Surrogate-model predictions for known or invented materials.

According to ML-DFT-r2SCAN, Ca2YBaO6 (Fm-3m) has an unscreened plasma energy of the conduction electrons of 1.6 eV.
According to ML-DFT-r2SCAN, IrPrGe$_{2}$ (Immm) has an unscreened plasma energy of the conduction electrons of 3.2 eV.
According to ML-DFT-r2SCAN, Zr2PdRh (P21/m) has an unscreened plasma energy of the conduction electrons of 3.7 eV.
According to ML-DFT-r2SCAN, TiVMoMn (P4mm) has an unscreened plasma energy of the conduction electrons of 4.2 eV.
According to ML-DFT-r2SCAN, Pt$_{16}$V$_{8}$ScY$_{2}$ (Pm) has an unscreened plasma energy of the conduction electrons of 2.2 eV.
At the ML-DFT-r2SCAN level, Sr3Ru2 (R-3c) shows an unscreened plasma energy of the conduction electrons of 2.5 eV.
At the ML-DFT-r2SCAN level, In$_{4}$PdIrBa$_{2}$ (Amm2) shows an unscreened plasma energy of the conduction electrons of 3.6 eV.
According to ML-DFT-r2SCAN, iridium monoboride (IrB) (Cmcm) has an unscreened plasma energy of the conduction electrons of 3.6 eV.